Estimates, from a fitted model

Columns: ML-estimated highest zone-centre phonon frequency [cm⁻¹]; ML-estimated bulk modulus B [GPa]; ML-estimated Debye temperature [K]; ML-estimated heat of formation [eV/atom]; ML-estimated volume per atom [Å³]
InAs₀.₁₇Sb₀.₈₃ is 200 49.4 210 -0.16 33.0
Cd₀.₂₅Co₀.₇₅F₂ is 510 98 390 -2.35 12.27
MgZr₃Br₆Cl₉ is 410 13.3 160 -1.86 29.4
F₆Na₂Re is 640 37.2 290 -2.65 13.46
Fe(H₂NO₄)₂·2H₂O is 3400 21.1 320 -0.77 9.56
K₂.₄Rb₀.₆Sb₂Au₃ is 200 22.9 140 -0.42 30.4
Y₀.₈Nd₀.₂CoO₃ is 680 198 550 -2.64 10.50
Pb(IO₃)₂ (lead iodate) is 760 39.8 200 -0.62 16.34
TbAs₀.₉₉Ta₀.₀₁O₄ is 890 136 440 -2.71 13.33
SrV2F12 is 810 22.5 280 -3.04 14.33
ON₀.₈₅Br₀.₁₅ is 1900 9.4 200 0.06 14.88
Sr₂CuSeO₆ is 810 103 370 -2.01 12.66
IF₃ (iodine trifluoride) is 600 13.5 170 -1.33 17.30
Li₃Cs₃In₂F₁₂ is 580 29.5 240 -3.01 16.69
HoS₂ is 380 92 310 -1.95 19.56
Ga₀.₆Al₀.₄NbO₄ is 940 181 550 -2.82 11.99
PdBrO is 600 36.5 190 -0.37 19.31
CsLaSe2O6 is 840 31.3 230 -2.00 18.46
Br4Cs2Pb is 120 11.1 110 -1.59 42.2
SnFeO(PO₄) is 1100 71 400 -2.07 12.87
OsSr₂Te₆Zn is 210 46.8 170 -0.75 29.1
La₆MoO₁₂ is 730 120 380 -3.45 15.83
Li₃Zn₂NbO₆ is 740 114 500 -2.34 9.80
Zr₃HfBr₄N₄ is 660 40.3 240 -1.89 19.75